Estimates, from a fitted model

For each compound: ML-estimated highest phonon frequency ω_max [cm⁻¹]; ML-estimated thermal conductivity [W/(m K)]; ML-estimated melting point [K]; ML-estimated Debye temperature [kelvins]; ML-estimated incompressibility [GPa]
Nd₀.₂₅La₀.₇₅Zn₀.₆Sb₂: 191 8.3 1473 230 66
CuH₂Ge₂O₆: 2251 3.90 1039 390 55
SiMo₂O₈: 1091 4.51 1019 410 39.5
Mn₃K₂S₄: 341 2.19 1379 250 29.5
Ni₂Ge₃Se₈: 304 3.16 975 200 34.4
Pd₂SrGe: 213 29.5 1342 220 72
NbPO₄: 1132 3.63 1220 450 60
YNaSe₂: 201 3.12 1698 270 40.9